Every entry in this file is a machine-learned estimate of what the listed functional would return, not a calculated or measured result. Some random noise has been added.

With exchange and correlation described by ML-hybrid DFT (HSE06), the complex binding energy (neutral defects, positive = bound) for Au on Ca's site next to P on Ca's site in CaF2 (Fm-3m) is 6.4 eV.
Checked the ML-DFT (r2SCAN) segregation energy for one phosphorus atom in place of a host Si atom in the interfacial region of ScNi2Ga/Si(001) (remark: an idealized interface) and got about -0.5 eV.
For a single tungsten interstitial sitting between the amorphous Lu0.8Ti0.2O1.6 film and the Si(001) surface (remark: an idealized interface; a learned potential made the glass), the segregation energy (final minus initial energy as the dopant leaves the semiconductor interior for the best interface site) at the ML-DFT (r2SCAN) level of theory is 0.0 eV.
The best-site segregation energy for Al (fcc) on Ge(001) with boron at a site normally held by Ge at the interface (remark: an idealized interface), according to ML-DFT (r2SCAN), is about -0.34 eV.
The pair binding energy (isolated defects minus complex) for neutral pair from neutral constituents obtained with ML-hybrid DFT (HSE06) for Co in an interstitial position neighboring a vacant O site in monoclinic InGaZnO4 (P2/m, no. 10, chemically ordered alloy) is about 0.78 eV.
